To the reader: each result here is what a machine-learned model estimates the named functional would give, not a calculation or measurement. Some random noise has been added.

Estimated r2SCAN+rVV10 | Be (0001)/KBr (110) (rock salt type) with 3.9e14 sulfur atoms per square centimetre between film and substrate (remark: this method failed a lab check: a work of adhesion's change between two substrates) | relaxed film-substrate work of separation | 0.0 J m⁻²
For an interstitial aluminum atom at the interface of Si (111) with an overlayer of Ta5Si3 (remark: an idealized interface), the segregation energy (dopant energy at the best interface site minus that inside the semiconductor) expected from estimated DFT-r2SCAN is -2.2 eV.
Applied to the Cr (110)/TiN (110) (rock salt type) stack with silicon at a coverage of 0.17 ML between the layers (remark: not checked against measurements), estimated DFT-r2SCAN gives the work of separation (relaxed separated slabs minus the joined interface, per unit area, with the impurity on its preferred side) as 3.41 J m⁻².
This section concerns ZrSiO4 (101) (zircon type) covered first with 1.10 ML of fluorine and then with Sn (100) (remark: this method failed a lab check: a work of adhesion's change between two substrates), whose relaxed separation energy per unit area in estimated r2SCAN+rVV10 is 1.6 J m⁻².
The binding energy Eb for neutral pair from neutral constituents (positive means attraction) obtained with estimated DFT-HSE06 for substitutional vanadium complexed with substitutional F in Si (elemental silicon) is 2.4 eV.
The capture energy (drop in energy on adding one neutral interstitial to the neutral cluster) that estimated DFT-HSE06 assigns to a vacancy decorated with three Ga on adjacent substitutional sites in diamond-cubic germanium after capturing a single hydrogen interstitial is 2.36 eV.
Modelling an overlayer of V (110) on LiTaO3 (10-10) (lithium niobate type) with 0.41 ML of chromium at the buried interface (remark: this method failed a lab check: a work of adhesion's change between two substrates) with estimated r2SCAN+rVV10, one finds that the relaxed interfacial work of separation is about 1.77 J m⁻².
As for the interface between Nb (110) and TiAl-terminated Ti3AlN (111) (antiperovskite type) containing manganese at an areal density of 7.4 nm^-2 (remark: not checked against measurements), the interfacial work of separation with estimated DFT-r2SCAN comes out at 3.9 J m⁻².
Here the relaxed work of separation (impurity left on the energetically preferred surface) for CoAl (110) on TiC (001) (rock salt type) with carbon at a dose of 7.1e14 cm^-2 between them (remark: not checked against measurements) is given by estimated DFT-r2SCAN as 4.1 J m⁻².
Estimated DFT-HSE06 predicts the interstitial binding energy (relative to the existing neutral cluster and a distant neutral interstitial, positive if bound) for the tungsten interstitial attached to the Be2V cluster in α-Ge to be about 2.6 eV.
Density functional theory with estimated DFT-r2SCAN puts the work of separation for a film of Al3Sc (111) on Al-terminated V2AlC (0001) (211 MAX type) with 4.3 atoms/nm² of chlorine at the interface (remark: not checked against measurements) at 0.2 J m⁻².
Estimated interface segregation energy (lowest-energy interface site minus semiconductor bulk site) for indium on a host lattice site at the Si (001) face beneath a layer of Y3Au2 (relaxed from COD 2018283) (remark: an idealized interface) (estimated DFT-r2SCAN): -1.7 eV.
Evaluating the binding energy for neutral defects (energy cost of separating the pair) for Nb at an interstitial site neighboring a Mg substitutional on Si in zinc-blende SiGe (ordered alloy phase) with estimated DFT-HSE06 gives 1.9 eV.
